Output of a DFT surrogate for possibly hypothetical materials.

ML-DD-r2SCANH with spin-orbit coupling run on Ba4 Ge4 Mg1 N8 Se1 (space group C2) finished: smallest vertical gap relative to the band gap Eg, both from DD-r2SCANH = 0.030 eV
ML-DD-r2SCANH with spin-orbit coupling run on Ga6 S10 Se1 (space group P42/ncm) finished: smallest vertical gap relative to the band gap Eg, both from DD-r2SCANH = 0.031 eV
ML-DD-r2SCANH run on Mn4P3Cl12O2F (space group P-1) finished: smallest vertical gap relative to the band gap Eg, both from DD-r2SCANH = 0.012 eV
ML-DD-r2SCANH with spin-orbit coupling run on B6 Ga1 Li1 Si1 (space group Cmce) finished: smallest vertical gap relative to the band gap Eg, both from DD-r2SCANH = 0.097 eV